- Ni$_2$ZnCaF$_8$ (#65), T = 300 K: ML-r2SCAN+U phonon thermal conductivity of the isotopically pure crystal 5.9 W/(m K)
- UY$_2$Na$_3$Se$_6$ (#7): ML-r²SCAN direction-averaged phonon thermal conductivity of the isotopically pure crystal at 300 K from the Boltzmann transport equation with r2SCAN 2.06 W/(m K)
- ThAsCl (#129), T = 300 K: ML-r²SCAN phonon thermal conductivity of the isotopically pure crystal 4.8 W/(m K)
- Tl$_2$RbSb$_9$O$_{24}$ (#15): ML-r²SCAN direction-averaged phonon thermal conductivity of the isotopically pure crystal at 300 K from the Boltzmann transport equation with r2SCAN 1.96 W/(m K)
- InGeSiAs (I-4): ML-r2SCAN+rVV10 direction-averaged phonon thermal conductivity of the isotopically pure crystal at 300 K from the Boltzmann transport equation with r2SCAN 23.2 W/(m K)
- NbHoEu$_2$O$_6$ (#14), T = 300 K: ML-r²SCAN phonon thermal conductivity of the isotopically pure crystal 3.6 W/(m K)
- SrEuVO2Br2 (Cm), for T = 300 K: ML-r2SCAN+U phonon thermal conductivity of the isotopically pure crystal 2.20 W/(m K)
- TiSr$_2$F$_6$ (#60), T = 300 K: ML-r2SCAN+U phonon thermal conductivity of the isotopically pure crystal 1.82 W/(m K)
- AlCdKP$_2$ (#10), temperature: 300: ML-r²SCAN direction-averaged phonon thermal conductivity of the isotopically pure crystal at 300 K from the Boltzmann transport equation with r2SCAN 3.05 W/(m K)
- CsCd4SbP8 (P4/nmm), at 300 K: ML-r2SCAN+rVV10 phonon thermal conductivity of the isotopically pure crystal 1.96 W/(m K)
- UZnMg$_2$O$_6$ (#14): ML-r²SCAN direction-averaged phonon thermal conductivity of the isotopically pure crystal at 300 K from the Boltzmann transport equation with r2SCAN 2.85 W/(m K)
- Cd$_2$SeO$_4$F$_2$ (#2), T = 300 K: ML-r²SCAN phonon thermal conductivity of the isotopically pure crystal 1.42 W/(m K)
- TaYN$_3$ (#40), T = 300 K: ML-r²SCAN phonon thermal conductivity of the isotopically pure crystal 7.8 W/(m K)
- Gd2OSeF2 (P63/m), at 300 K: ML-r²SCAN phonon thermal conductivity of the isotopically pure crystal 3.21 W/(m K)
- Y2OsO5 (Pnma), at 300 K: ML-r2SCAN+U phonon thermal conductivity of the isotopically pure crystal 6.9 W/(m K)
- SnNiF$_6$ (#2), T = 300 K: ML-r²SCAN phonon thermal conductivity of the isotopically pure crystal 6.1 W/(m K)
- VSiF$_7$ (#15), T = 300 K: ML-r2SCAN+U phonon thermal conductivity of the isotopically pure crystal 3.16 W/(m K)
- ZnDyNO (#15), T = 300 K: ML-r²SCAN phonon thermal conductivity of the isotopically pure crystal 7.0 W/(m K)
- KBF$_4$ (#62), T = 300 K: ML-r²SCAN phonon thermal conductivity of the isotopically pure crystal 0.91 W/(m K)
- InCdAl$_6$HO$_{12}$ (#160), T = 300 K: ML-r²SCAN phonon thermal conductivity of the isotopically pure crystal 10.6 W/(m K)
- VBa$_2$Se$_4$ (#176), T = 300 K: ML-r²SCAN phonon thermal conductivity of the isotopically pure crystal 0.73 W/(m K)
- In$_3$AgAs$_2$Se$_2$ (#115): ML-r²SCAN direction-averaged phonon thermal conductivity of the isotopically pure crystal at 300 K from the Boltzmann transport equation with r2SCAN 1.91 W/(m K)
- HfGa$_2$O$_4$F$_2$ (#62): ML-r²SCAN direction-averaged phonon thermal conductivity of the isotopically pure crystal at 300 K from the Boltzmann transport equation with r2SCAN 6.3 W/(m K)
- TaTiLaO$_6$ (#1): ML-r²SCAN direction-averaged phonon thermal conductivity of the isotopically pure crystal at 300 K from the Boltzmann transport equation with r2SCAN 2.83 W/(m K)
- ordered Ca$_{1.5}$Sr$_{0.5}$Si (#26), T = 300 K: ML-r²SCAN phonon thermal conductivity of the isotopically pure crystal 1.71 W/(m K)
- CaSrAs$_4$Se$_8$ (#148): ML-r2SCAN+rVV10 direction-averaged phonon thermal conductivity of the isotopically pure crystal at 300 K from the Boltzmann transport equation with r2SCAN 0.53 W/(m K)
- Ga$_3$InNa$_4$As$_2$Sb$_{14}$ (#6), temperature: 300: ML-r2SCAN+rVV10 direction-averaged phonon thermal conductivity of the isotopically pure crystal at 300 K from the Boltzmann transport equation with r2SCAN 0.75 W/(m K)
- AlNaSe$_2$ (#38), T = 300 K: ML-r²SCAN phonon thermal conductivity of the isotopically pure crystal 1.56 W/(m K)
- Zn2AlAsN4 (Pmn21), temperature: 300: ML-r²SCAN direction-averaged phonon thermal conductivity of the isotopically pure crystal at 300 K from the Boltzmann transport equation with r2SCAN 58 W/(m K)
- Al4Zn4TeAs4Se3 (P1): ML-r2SCAN+rVV10 direction-averaged phonon thermal conductivity of the isotopically pure crystal at 300 K from the Boltzmann transport equation with r2SCAN 13.3 W/(m K)
- MgSiP (#33), temperature: 300: ML-r2SCAN+rVV10 direction-averaged phonon thermal conductivity of the isotopically pure crystal at 300 K from the Boltzmann transport equation with r2SCAN 11.2 W/(m K)
- SbON (#160), temperature: 300: ML-r²SCAN direction-averaged phonon thermal conductivity of the isotopically pure crystal at 300 K from the Boltzmann transport equation with r2SCAN 30.4 W/(m K)